# Approximate values from a learned model (not calculations)

formula; space group; theory; εs
Ba2La4Nb2O13; P-1, no. 2; ML-r2SCAN and HSE06; 26.4
C15H11ClO2; P-1, no. 2; ML-r2SCAN+rVV10; 4.00
PbTi2BeO6; R3, no. 146; ML-r²SCAN; 40.1
C4H10Cl2NOP; P21/c; ML-r²SCAN; 3.91
CaMnPbI6; P-3m1, no. 164; ML-r2SCAN+U+rVV10 and HSE06; 9.4
YCrO3; Pnma; ML-r2SCAN+U and HSE06; 15.7
Zr2O3(TeO3); P21, no. 4; ML-r²SCAN; 20.4
C9H9ClO; C2/m, no. 12; ML-r²SCAN; 3.81